Estimates for ideal, clean interfaces

Calculations on a rhombohedral CuInO₂(112̄0)/cubic CsCl(100) junction with surrogate r2SCAN+rVV10 yield a work of interfacial separation of 0.57 J m-2.
Calculations on a cubic LaPt₂(111)/cubic DyH₂(111) junction with surrogate r2SCAN+rVV10 yield a work of interfacial separation of 1.84 J m-2.
With surrogate r2SCAN+rVV10, we obtain for a tetragonal Cr₅B₃(101)/orthorhombic FeAl₆(001) junction a work of interfacial separation of 4.46 J m-2.
With surrogate r2SCAN+rVV10, we obtain for a hexagonal WC(101̄0)/orthorhombic RuB₂(110) junction a work of interfacial separation of 4.04 J m-2.
With surrogate r2SCAN+rVV10, we obtain for Li(110) on BeO(101̄0) (remark: this method failed a lab check: a work of adhesion's change between two substrates) a work of separation (WoS) of 0.65 J m-2.
With surrogate r2SCAN+rVV10, we obtain for C2/c Cu6Sn5(100) on I4/mmm La2BiO2(101) a work of interfacial separation of 1.16 J m-2.
Calculations on a cubic CdTe(110)/GaSe(0001) [P6₃/mmc] junction with surrogate r2SCAN+rVV10 yield a work of interfacial separation of 0.19 J m-2.
With surrogate r2SCAN+rVV10, we obtain for a cubic LiTl(110)/orthorhombic P₂O₅(100) junction (remark: this method failed a lab check: work of separation) a work of interfacial separation of 0.93 J m-2.
Calculations on a TaN(101̄0) [P6̄m2]/cubic NaBr(100) junction with surrogate r2SCAN+rVV10 (remark: this method failed a lab check: work of separation) yield a work of interfacial separation of 0.3 J m-2.
Calculations on a cubic ScPdSb(100)/cubic PbTe(100) junction with surrogate r2SCAN+rVV10 yield a work of interfacial separation of 1.38 J m-2.
Calculations on a tetragonal CoSn₂(110)/orthorhombic TlI(010) junction with surrogate r2SCAN+rVV10 (remark: this method failed a lab check: work of separation) yield a work of interfacial separation of 0.46 J m-2.
Calculations on a cubic BeS(111)B/hexagonal WSe₂(0001) junction with surrogate r2SCAN+rVV10 yield a work of interfacial separation of 0.52 J m-2.
Calculations on P-31c Ti3O(10-10) on P63/mmc Co(10-11) with surrogate r2SCAN+rVV10 yield a work of interfacial separation of 4.3 J m-2.
With surrogate r2SCAN+rVV10, we obtain for Hf(0001) on CaO(001) (rock salt structure) (remark: this method failed a lab check: a work of adhesion's change between two substrates) a work of separation (WoS) of 1.03 J m-2.
Calculations on a tetragonal Hf₃Ge₂(110)/orthorhombic Li₂PdO₂(001) junction with surrogate r2SCAN+rVV10 (remark: this method failed a lab check: work of separation) yield a work of interfacial separation of 1.94 J m-2.
Calculations on In(101) on ZnTiO₃(0001) with surrogate r2SCAN+rVV10 (remark: this method failed a lab check: a work of adhesion's change between two substrates) yield a work of separation (WoS) of 0.75 J m-2.
With surrogate r2SCAN+rVV10, we obtain for P63/mcm Hf5Si3(10-10) on I4/mmm TiAl3(001) a work of interfacial separation of 3.86 J m-2.
Calculations on I-42m Cu2ZnSiTe4(110) on I-42m Cu2CdGeTe4(110) with surrogate r2SCAN+rVV10 yield a work of interfacial separation of 1.22 J m-2.
Calculations on Al(001) on polar orthorhombic hafnia-structured HfO₂(100) with surrogate r2SCAN+rVV10 (remark: this method failed a lab check: a work of adhesion's change between two substrates) yield a work of separation (WoS) of 1.14 J m-2.
Calculations on R-3m PdCoO2(01-15) on P63mc CdS(0001)A with surrogate r2SCAN+rVV10 (remark: this method failed a lab check: work of separation) yield a work of interfacial separation of 1.65 J m-2.
With surrogate r2SCAN+rVV10, we obtain for a hexagonal Pt₂B(0001)/hexagonal PbI₂(0001) [4H polytype] junction (remark: this method failed a lab check: work of separation) a work of interfacial separation of 0.63 J m-2.
Calculations on a cubic RbAu(100)/tetragonal Sr₂TiO₄(001) junction with surrogate r2SCAN+rVV10 yield a work of interfacial separation of 0.48 J m-2.
Calculations on a tetragonal YSi₂(001)/tetragonal Zr₃Te(100) junction with surrogate r2SCAN+rVV10 yield a work of interfacial separation of 2.71 J m-2.
Calculations on I4/m Nb5Te4(100) on P-3m1 Li2CeP2(0001) with surrogate r2SCAN+rVV10 (remark: this method failed a lab check: work of separation) yield a work of interfacial separation of 0.23 J m-2.
With surrogate r2SCAN+rVV10, we obtain for P41212 Ti5Si4(100) on P42/mnm Ti2N(110) a work of interfacial separation of 3.87 J m-2.
With surrogate r2SCAN+rVV10, we obtain for a trigonal SiTe₂(0001)/hexagonal NbSi₂(0001) junction a work of interfacial separation of 1.42 J m-2.
With surrogate r2SCAN+rVV10, we obtain for a tetragonal MnIr(112)/hexagonal Mo₂GaC(101̄0) junction a work of interfacial separation of 3 J m-2.
With surrogate r2SCAN+rVV10, we obtain for P4/mmm CoPt(101) on C2/c Y2GeO5(110) (remark: this method failed a lab check: work of separation) a work of interfacial separation of 1.33 J m-2.
Calculations on a rhombohedral ZnTiO₃(0001)/SiO₂(101) [I4̄2d] junction with surrogate r2SCAN+rVV10 yield a work of interfacial separation of 1.73 J m-2.
With surrogate r2SCAN+rVV10, we obtain for an orthorhombic Ni₂Si(001)/trigonal Te(101̄0) junction (remark: this method failed a lab check: work of separation) a work of interfacial separation of 1.83 J m-2.
Calculations on a rhombohedral BaNiF₆(112̄0)/rhombohedral RbSmS₂(0001) junction with surrogate r2SCAN+rVV10 yield a work of interfacial separation of 0.64 J m-2.
Calculations on a tetragonal Cu₂HgGeS₄(001)/cubic MnSe(100) junction with surrogate r2SCAN+rVV10 yield a work of interfacial separation of 0.82 J m-2.